Machine-learning estimates, not calculations

silicon, C_Si-K_i pair; ML-predicted HSE06; binding energy (positive if they attract) (Fermi level at the valence band's top): -0.21 eV